Estimated by a model fitted to DFT

wurtzite AlN, nearest-neighbor pair of a C atom at an interstitial site and substitutional Na on the Al sublattice | ML-predicted HSE06 (remark: shallow levels aren't counted) | distance of the -2/-4 level below the conduction band: 0.73 eV
4H-SiC, C_Si substitutional defect in the first coordination shell of Sb at a site normally held by Si | estimated HSE06 (remark: shallow levels aren't counted) | CBM-referenced depth of ε(+1/-1): 0.02 eV